At the ML-r2SCAN with HSE06 band edges level, Sm on Sn's site in Sn2O(SO4) in P-421c (in the growth that favours it most) (remark: further charges may be stable) shows a defect formation energy with EF halfway between the VBM and CBM of 2.0 eV.

According to ML-HSE, orthorhombic HfF6 in Pnma, orthorhombic has an estimated VBM–CBM gap of 5.6 eV.

According to ML-r²SCAN, a pair of Ga_Al and Al_Ga antisite defects in hexagonal Ga2AlBe4ZrHf7 in P-62m, hexagonal (charge: 0) has an energy cost of swapping two nearby atoms of 0.1 eV.

At the ML-r²SCAN level, La3Mg7V3Ir2Ru5 in C2/m shows an estimated VBM–CBM gap of 0.0 eV.

According to ML-r2SCAN+rVV10, orthorhombic Be4Te3S in Immm, orthorhombic has an electron effective mass m* of 0.4 m_e.

According to ML-r2SCAN+rVV10 with HSE06 band edges, the C_Sb defect in orthorhombic diantimony pentoxide (Sb2O5) in Pmmn, orthorhombic (defect formation energy minimized over growth conditions) (remark: further charges may be stable) has a defect formation energy with EF halfway between the VBM and CBM of 3.6 eV.

According to ML-r2SCAN+rVV10, non-crystalline Si0.62Al0.38O0.741N0.712 (remark: a learned potential made the glass) has a formation energy per atom (E_form) of -2.0 eV per atom.

According to ML-r²SCAN, a ScSb/α-Ga2O3 (0001) Schottky contact has a γ_int of -3.3 J/m^2.